# ML estimates for materials that may not exist

formula; space group; method; result
Ta3Cr2Ga6Fe8Cu6; P31m; ML-r2SCAN; absorptive part of the interband relative permittivity at 0.75 eV 43
MgSnF6; Fm-3m; ML-r²SCAN + spin-orbit coupling; VB spin-splitting coefficient α 0.000 eV Å